Surrogate-model predictions

{"compound": "I4/mmm Ca4P2O(101) covered by Fm-3m Ir(111)", "method": "ML-estimated r²SCAN+rVV10", "remark": "this method failed a lab check: work of separation", "work of separation W_sep [J/m²]": 2.28}
{"compound": "Cmcm Y3Ge4(001) covered by R3m NiS(11-20)", "method": "ML-estimated r²SCAN+rVV10", "work of separation W_sep [J/m²]": 1.96}
{"compound": "P4/mmm TiAlN2(001) [rock salt (100)] covered by Im-3m Mo(100)", "method": "ML-estimated r²SCAN+rVV10", "work of separation W_sep [J/m²]": 3.19}
{"compound": "P4/mbm Hf3Si2(110) on Im-3m Fe(110)", "method": "ML-estimated r²SCAN+rVV10", "work of separation W_sep [J/m²]": 4.26}